ML-r2SCAN with HSE06's shift gives Si0.7B0.21Bi0.09O1.85 glass (remark: a learned potential made the glass; this method failed a lab check) an estimated Tauc-plot optical bandgap of 5.64 eV.
ML-r2SCAN with HSE06's shift gives hafnium barium strontium oxynitride glass (Hf0.78Ba0.14Sr0.08O1.65N0.087) (remark: a learned potential made the glass; this method failed a lab check) an estimated Tauc-plot optical bandgap of 4.69 eV.
ML-r2SCAN with HSE06's shift gives La0.35Ti0.32Sr0.24Hf0.09O1.59 glass (remark: a learned potential made the glass; this method failed a lab check) an estimated Tauc-plot optical bandgap of 4.71 eV.
ML-r2SCAN with HSE06's shift predicts that As0.53Se0.42Te0.05 glass (remark: a learned potential made the glass; this method failed a lab check) has an estimated Tauc-plot optical bandgap of 1.27 eV.
ML-r2SCAN with HSE06's shift predicts that Si0.47Al0.28B0.25O1.73 glass (remark: a learned potential made the glass; this method failed a lab check) has an estimated Tauc-plot optical bandgap of 6.99 eV.
ML-r2SCAN with HSE06's shift gives Si0.64Hf0.24La0.12O1.94 glass (remark: a learned potential made the glass; this method failed a lab check) an estimated Tauc-plot optical bandgap of 6.31 eV.
ML-r2SCAN with HSE06's shift predicts that Hf0.48Ga0.36Ta0.16O1.9 glass (remark: a learned potential made the glass; this method failed a lab check) has an estimated Tauc-plot optical bandgap of 5.01 eV.
ML-r2SCAN with HSE06's shift gives La0.42Te0.41Bi0.17O1.71 glass (remark: a learned potential made the glass; this method failed a lab check) an estimated Tauc-plot optical bandgap of 3.67 eV.
ML-r2SCAN with HSE06's shift predicts that amorphous In15Se61S24 (remark: a learned potential made the glass; this method failed a lab check) has an estimated Tauc-plot optical bandgap of 1.41 eV.
ML-r2SCAN with HSE06's shift gives Lu0.5Ca0.29Al0.21O1.35 glass (remark: a learned potential made the glass; this method failed a lab check) an estimated Tauc-plot optical bandgap of 5.03 eV.
ML-r2SCAN with HSE06's shift gives Te0.73Se0.18As0.09 glass (remark: a learned potential made the glass; this method failed a lab check) an estimated Tauc-plot optical bandgap of 0.59 eV.
ML-r2SCAN with HSE06's shift predicts that lead zirconium germanium oxynitride glass (Pb0.45Zr0.35Ge0.2O0.519N0.688) (remark: a learned potential made the glass; this method failed a lab check) has an estimated Tauc-plot optical bandgap of 2.49 eV.
ML-r2SCAN with HSE06's shift gives S0.44Te0.3Ge0.26 glass (remark: a learned potential made the glass; this method failed a lab check) an estimated Tauc-plot optical bandgap of 1.08 eV.
ML-r2SCAN with HSE06's shift gives Se0.37S0.33Ge0.3 glass (remark: a learned potential made the glass; this method failed a lab check) an estimated Tauc-plot optical bandgap of 1.90 eV.
ML-r2SCAN with HSE06's shift predicts that Sb0.53Te0.24As0.23 glass (remark: a learned potential made the glass; this method failed a lab check) has an estimated Tauc-plot optical bandgap of 0.29 eV.
ML-r2SCAN with HSE06's shift predicts that Al0.81Ti0.19Ox glass (remark: a learned potential made the glass; this method failed a lab check) has an estimated Tauc-plot optical bandgap of 4.35 eV.
ML-r2SCAN with HSE06's shift predicts that Se0.49S0.23Sb0.15Ge0.13 glass (remark: a learned potential made the glass; this method failed a lab check) has an estimated Tauc-plot optical bandgap of 1.71 eV.
ML-r2SCAN with HSE06's shift predicts that amorphous Ge27Se69Te4 (remark: a learned potential made the glass; this method failed a lab check) has an estimated Tauc-plot optical bandgap of 1.64 eV.
ML-r2SCAN with HSE06's shift gives Ga-In-O glass (cation ratio Ga:In = 82:18) (remark: a learned potential made the glass; this method failed a lab check) an estimated Tauc-plot optical bandgap of 2.95 eV.
ML-r2SCAN with HSE06's shift predicts that amorphous Nb61Ta24Ba15 oxide (remark: a learned potential made the glass; this method failed a lab check) has an estimated Tauc-plot optical bandgap of 4.32 eV.
ML-r2SCAN with HSE06's shift gives Te0.39Al0.29Bi0.26W0.06O1.78 glass (remark: a learned potential made the glass; this method failed a lab check) an estimated Tauc-plot optical bandgap of 3.76 eV.
ML-r2SCAN with HSE06's shift predicts that amorphous Hf47Mo32Zr21 oxide (remark: a learned potential made the glass; this method failed a lab check) has an estimated Tauc-plot optical bandgap of 4.00 eV.
ML-r2SCAN with HSE06's shift predicts that amorphous Zn43Ge33W20In4 oxide (remark: a learned potential made the glass; this method failed a lab check) has an estimated Tauc-plot optical bandgap of 4.11 eV.
ML-r2SCAN with HSE06's shift gives Te0.65Se0.3Al0.05 glass (remark: a learned potential made the glass; this method failed a lab check) an estimated Tauc-plot optical bandgap of 0.62 eV.